cubic bismuth stannate (110) covered by hexagonal neodymium(0001) by ML-r²SCAN+rVV10 (remark: this method failed a lab check) => separation work 4.2 J m⁻²
In0.6875Al0.3125As/InAs0.75P0.25 on InP(110) by ML-HSE06 + SOC (remark: this method failed a lab check) => conduction band offset E<sub>c</sub>(InAs<sub>0.75</sub>P<sub>0.25</sub>) − E<sub>c</sub>(In<sub>0.6875</sub>Al<sub>0.3125</sub>As) -0.3 eV
MgTiO3 (R-3c) by ML-DFT-r2SCAN => bulk elastic modulus 202 GPa
Fe<sub>6</sub>GaIn<sub>5</sub> (No. 65) by ML-DFT-r2SCAN => bulk elastic modulus 107 GPa